Estimated by a model fitted to DFT

At the ML-predicted r²SCAN+rVV10 level, a MgTe(10-10) (P63mc)/CrSBr(001) (Pmmn) stack shows a work of separation of 0.17 J/m^2.